SnCoAs (Pnma) / ML-r2SCAN / predicted bandgap 0.00 eV